Estimates for ideal, clean interfaces

α-SrBr2 (100)/rutile CoF2 (101) by ML-estimated r²SCAN+rVV10 -> W_sep 0.63 J/m^2
rock-salt PaAs (100)/InSe (0001) [P-6m2] by ML-estimated r²SCAN+rVV10 (remark: this method failed a lab check: work of separation) -> W_sep 0.62 J/m^2
film of Zr (0001) on Hf-ended SrHfO3 (101) (orthorhombic perovskite type) by ML-estimated r²SCAN+rVV10 (remark: this method failed a lab check: a work of adhesion's change between two substrates) -> W_sep 1.99 J/m^2
L12 ThRh3 (110)/hexagonal LaGa2 (10-11) by ML-estimated r²SCAN+rVV10 -> W_sep 3.68 J/m^2
film of Bi (0001) on MgSiN2 (100) (β-NaFeO2 type) by ML-estimated r²SCAN+rVV10 (remark: this method failed its lab check) -> W_sep 0.63 J/m^2
hexagonal Ti3Se4 (10-10)/cubic SrHg (110) by ML-estimated r²SCAN+rVV10 -> W_sep 1.24 J/m^2
cubic HfB12 (100)/monoclinic HfS3 (001) by ML-estimated r²SCAN+rVV10 (remark: this method failed a lab check: work of separation) -> W_sep 0.82 J/m^2
rock-salt KI (100)/monoclinic ZrS3 (001) by ML-estimated r²SCAN+rVV10 -> W_sep 0.25 J/m^2
bcc Na (110)/monoclinic TaON (11-1) by ML-estimated r²SCAN+rVV10 (remark: this method failed a lab check: work of separation) -> W_sep 1 J/m^2
Heusler Co2MnGe (110)/tetragonal InGaP2 (112) [zincblende (110)] by ML-estimated r²SCAN+rVV10 (remark: this method failed a lab check: work of separation) -> W_sep 2.32 J/m^2
tetragonal Nb4O5 (201)/trigonal Co2AlSi2 (0001) by ML-estimated r²SCAN+rVV10 -> W_sep 1.85 J/m^2
tetragonal Sn (110)/cubic CaTe (100) by ML-estimated r²SCAN+rVV10 (remark: this method failed a lab check: work of separation) -> W_sep 0.43 J/m^2